Approximate values from a learned model for possibly hypothetical materials (not calculations)

Calculations on Ir(111) on top of MoC(10−10) (tungsten carbide type) with ML-r2SCAN+rVV10 (remark: this method failed a lab check) yield a work of separation of 5.1 J/m².